Estimated by a model fitted to DFT

| crystal | space group | case | functional | result |
|---|---|---|---|---|
| wurtzite gallium mononitride | - | (Ti_Ga + Kᵢ) complex | surrogate hybrid DFT (HSE06) | binding energy for EF at the CBM (isolated defects minus complex) 0.21 eV |
| 4H-carborundum | - | (Be_Si + Sb_C) complex | estimated hybrid DFT (HSE06) | binding energy for neutral pair from neutral constituents (isolated defects minus complex) 5.26 eV |
| alpha-aluminum(III) oxide | R-3c | (Fe_Al + Clᵢ) complex | ML-hybrid DFT (HSE06) | binding energy for Fe_Al⁻² + Clᵢ⁻¹ -> (Fe_Al-Clᵢ)⁻³ (isolated defects minus complex) 0.14 eV |
| α-quartz silicon(IV) oxide | - | (Fe_Si + N_O) complex | ML-hybrid DFT (HSE06) | binding energy for neutral pair from neutral constituents (isolated defects minus complex) 1.44 eV |
| HfO2 | Pca21 | Re on Hf's site next to a vacancy of Hf | ML-predicted hybrid DFT (HSE06) | binding energy for EF at midgap (isolated defects minus complex) 1.6 eV |
| ZB gallium monoarsenide | - | (Cl_As + Si_Ga) complex | estimated hybrid DFT (HSE06) | binding energy for Cl_As⁰ + Si_Ga⁺¹ -> (Cl_As-Si_Ga)⁺¹ (isolated defects minus complex) 0.35 eV |
| elemental silicon-I | - | (Niᵢ + Niᵢ) complex | ML-hybrid DFT (HSE06) | binding energy for Niᵢ⁰ + Niᵢ⁰ -> (Niᵢ-Niᵢ)⁰ (isolated defects minus complex) 0.12 eV |
| beta-gallium sesquioxide | - | (C_O + Ta_Ga) complex | estimated hybrid DFT (HSE06) | binding energy for C_O⁰ + Ta_Ga⁺² -> (C_O-Ta_Ga)⁺² (isolated defects minus complex) 0.09 eV |